Surrogate-model predictions

With ML-r2SCAN+rVV10, we obtain for P21/m ZrS3(001) on P6222 CrSi2(10-10) a work of interfacial separation of 1.79 J m-2.
With ML-r2SCAN+rVV10, we obtain for a film of Sn(101) on Nb3Au(110) a work of interfacial separation of 3.35 J m-2.